Machine-learning estimates, not calculations

At the estimated r2SCAN+rVV10 level, Fm-3m Co(110) on Pm-3m RuAl(110) shows a work of separation of 4.26 J/m².
According to estimated r2SCAN+rVV10, P63/mmc Tc(0001) on Pnma PtSi(101) has a work of separation of 3.78 J/m².
According to estimated r2SCAN+rVV10, P63/mmc Cd(0001) on I4/mcm Hf2Ge(112) has a work of separation of 2.14 J/m².
At the estimated r2SCAN+rVV10 level, ZrS (001) (P4/nmm) on a CaMg2N2 (0001) (P-3m1) substrate (remark: this method failed a lab check: work of separation) shows a work of separation of 0.58 J/m².
At the estimated r2SCAN+rVV10 level, La2SiO5 (100) (P21/c) on a SrZnF4 (112) (I41/a) substrate shows a work of separation of 1.36 J/m².
According to estimated r2SCAN+rVV10, NiSb (10-11) (P63/mmc) on an YH2 (111) (Fm-3m) substrate has a work of separation of 1.98 J/m².
At the estimated r2SCAN+rVV10 level, Cu2O (111) (Pn-3m) on a CaCrO4 (110) (I41/amd) substrate shows a work of separation of 1.19 J/m².
According to estimated r2SCAN+rVV10, TaN (11-20) (P-62m) on a KDyS2 (10-14) (R-3m) substrate (remark: this method failed a lab check: work of separation) has a work of separation of 0.68 J/m².
At the estimated r2SCAN+rVV10 level, Be (0001) (P63/mmc) on a Fe2B (211) (I4/mcm) substrate shows a work of separation of 4.45 J/m².
At the estimated r2SCAN+rVV10 level, P63/mcm Sc5Ge3(0001) on F-43m ZnSe(100) (remark: this method failed a lab check: work of separation) shows a work of separation of 2.04 J/m².
At the estimated r2SCAN+rVV10 level, PdGe (101) (Pnma) on a K2PtS2 (011) (Immm) substrate (remark: this method failed a lab check: work of separation) shows a work of separation of 0.69 J/m².
According to estimated r2SCAN+rVV10, Pd2Si (11-21) (P-62m) on a ZnF2 (101) (P42/mnm) substrate (remark: this method failed a lab check: work of separation) has a work of separation of 0.92 J/m².
According to estimated r2SCAN+rVV10, NiMnSb (110) (F-43m) on a BeS (110) (F-43m) substrate (remark: this method failed a lab check: work of separation) has a work of separation of 0.72 J/m².
According to estimated r2SCAN+rVV10, TiN (100) (Fm-3m) on a Mo3B2 (201) (P4/mbm) substrate has a work of separation of 2.33 J/m².
According to estimated r2SCAN+rVV10, Pm-3m TbHg(110) on R-3c Ni3C(11-23) has a work of separation of 3.46 J/m².
According to estimated r2SCAN+rVV10, Ir (111) (Fm-3m) on a Mo3Si (111) (Pm-3n) substrate has a work of separation of 5.34 J/m².
According to estimated r2SCAN+rVV10, Pd7Se4 (010) (P21212) on a Mo3Te4 (01-12) (R-3) substrate has a work of separation of 1.11 J/m².
At the estimated r2SCAN+rVV10 level, P-6m2 WC(10-11) on C2/m HgCdO2(11-1) (remark: this method failed a lab check: work of separation) shows a work of separation of 2.92 J/m².
According to estimated r2SCAN+rVV10, Al(001) on N-ended TaN(10−12) (tungsten carbide structure) (remark: this method has passed no lab check, and failed one on pairs that react) has a work of separation of 2.56 J/m².
According to estimated r2SCAN+rVV10, Ti2AlN (0001) (P63/mmc) on a BaZnOS (011) (Cmcm) substrate (remark: this method failed a lab check: work of separation) has a work of separation of 1.71 J/m².
According to estimated r2SCAN+rVV10, MgPd (110) (Pm-3m) on a Nb (110) (Im-3m) substrate has a work of separation of 2.95 J/m².
According to estimated r2SCAN+rVV10, Ta2B (001) (I4/mcm) on a LiBr (100) (Fm-3m) substrate (remark: this method failed a lab check: work of separation) has a work of separation of 0.45 J/m².
At the estimated r2SCAN+rVV10 level, IrGe (011) (Pnma) on a PdTe2 (0001) (P-3m1) substrate shows a work of separation of 1.23 J/m².
According to estimated r2SCAN+rVV10, YB2 (10-11) (P6/mmm) on a LaRu2 (111) (Fd-3m) substrate has a work of separation of 2.9 J/m².
According to estimated r2SCAN+rVV10, NiSi2 (110) (Fm-3m) on a ScSb (100) (Fm-3m) substrate has a work of separation of 1.15 J/m².
At the estimated r2SCAN+rVV10 level, Pm-3m TmIn3(111) on P42/nmc Nb4O5(201) shows a work of separation of 1.94 J/m².
According to estimated r2SCAN+rVV10, ScNi2 (110) (Fd-3m) on a W (110) (Im-3m) substrate has a work of separation of 4.68 J/m².
According to estimated r2SCAN+rVV10, F-43m TiNiSn(110) on Fm-3m K2Pt(110) has a work of separation of 1.7 J/m².
At the estimated r2SCAN+rVV10 level, R-3c Ga2O3(01-12) on Pnma Ca2Ge(001) shows a work of separation of 1.8 J/m².
At the estimated r2SCAN+rVV10 level, HfB2 (10-11) (P6/mmm) on a Rh2S3 (010) (Pbcn) substrate (remark: this method failed a lab check: work of separation) shows a work of separation of 2.56 J/m².
At the estimated r2SCAN+rVV10 level, Pt3Si (10-1) (C2/m) on a ZrRh3 (100) (Pm-3m) substrate shows a work of separation of 4 J/m².
At the estimated r2SCAN+rVV10 level, AgMg (110)/CeO2 (110) (remark: this method failed a lab check: a work of adhesion's change between two substrates) shows a work of separation of 1.58 J/m².